{"formula": "amorphous B51N24H25 at 1.967 g/cm³", "xc": "ML-DFT-r2SCAN", "remark": "a learned potential made the glass", "εs": 6.73}
{"formula": "SrBe2N2", "sg": "No. 140", "case": "C(N)", "xc": "ML-r2SCAN with HSE06 band edges", "remark": "further charges may be stable", "(+1/0) donor level above the valence band [eV]": 0.77}
{"formula": "Ca3Co10Pb3O2F30", "sg": "P-1", "xc": "ML-r2SCAN+U", "bulk modulus B [GPa]": 74}
{"formula": "BaWO4(001) [I41/a] covered by RuP2(010) [Pnnm]", "xc": "ML-r2SCAN+rVV10", "remark": "this method failed a lab check", "ideal work of separation (W_sep) [J m⁻²]": 0.58}